# Properties predicted by machine learning

| Crystal | Space group | Case | Theory | Result |
|---|---|---|---|---|
| Pb4Ga4GeS12 | P-421c | (201) surface | an ML model of the study of adsorption in HSE06+D4 (starting from r2SCAN's structures) | adsorption energy of CO by HSE06+D4 -0.4 eV |
| KSbS | P2$_1$3 | (100)-oriented surface | ML-r²SCAN | adsorption energy of O by r2SCAN 0.9 eV |
| Ni$_2$Zn$_3$Si | Fd$\bar{3}$m | (111)-oriented surface | ML-r²SCAN | adsorption energy of CO by r2SCAN -1.5 eV |
| GdCd$_2$Sn | P4/mmm | (001)-oriented surface | ML-RPBE | adsorption energy of HCOO by RPBE -2.6 eV |
| BeZnW2S4O4 | P2/c | (010) surface | an ML model of the study of adsorption in HSE06 (starting from r2SCAN's structures) | adsorption energy of OH by HSE06 1.2 eV |
| SmCrSeO$_6$ | P$\bar{3}$1c | (10$\bar{1}$2)-oriented surface | an ML model of the study of adsorption in HSE06+D4 (starting from r2SCAN's structures) | adsorption energy of CO by HSE06+D4 -0.9 eV |
| V$_6$Zn$_5$ | Ibam | (010)-oriented surface | ML-RPBE | adsorption energy of H by RPBE -0.9 eV |
| WCr$_{22}$C$_6$ | Fm$\bar{3}$m | (331)-oriented surface | ML-RPBE | adsorption energy of H by RPBE -0.9 eV |
| NbCrAs$_2$ | Pmn2$_1$ | (011)-oriented surface | ML-r²SCAN | adsorption energy of CH3 by r2SCAN 0.0 eV |
| CuZn | R$\bar{3}$m | (01$\bar{1}$2)-oriented surface | ML-RPBE | adsorption energy of OH by RPBE 0.0 eV |
| Co$_3$InC | Pm$\bar{3}$m | (111)-oriented surface | ML-RPBE | adsorption energy of N by RPBE -0.4 eV |
| SrHf2C3 | Pnma | (100) surface | ML-r²SCAN | adsorption energy of F by r2SCAN -2.8 eV |